Learned estimates of DFT results (not first-principles results):

crystal & symmetry & theory & interband ε$_2$ at 0.75 eV \\
\hline
Sc$_{3}$NaHf$_{2}$ & P4/mmm & ML-r²SCAN & 45.1 \\